Surrogate-model predictions

Fm-3m TiC(100) on Fm-3m Co2MnSn(110) by estimated r2SCAN+rVV10 → work of separation per unit area 2.89 J m-2
P63/mmc Sr(10-10) on Pca21 HfO2(100) by estimated r2SCAN+rVV10 (remark: this method failed a lab check: work of separation) → work of separation per unit area 1.21 J m-2
Fm-3m ZrB12(111) on R-3 CaSnF6(01-12) by estimated r2SCAN+rVV10 (remark: this method failed a lab check: work of separation) → work of separation per unit area 0.63 J m-2
Cmc21 Si2N2O(100) on Pnma LaInO3(110) by estimated r2SCAN+rVV10 → work of separation per unit area 2.5 J m-2
P-3m1 TiTe2(0001) on Pm-3m LaPd3(111) by estimated r2SCAN+rVV10 → work of separation per unit area 1.33 J m-2
Im-3m Nb(111) on P63/mmc Ho(0001) by estimated r2SCAN+rVV10 → work of separation per unit area 3.37 J m-2
I4/mmm WSi2(001) on I4/mcm CuAl2(101) by estimated r2SCAN+rVV10 → work of separation per unit area 2.57 J m-2
Pm-3m NbIr3(111) on P6/mmm ThNi2(10-10) by estimated r2SCAN+rVV10 → work of separation per unit area 4.29 J m-2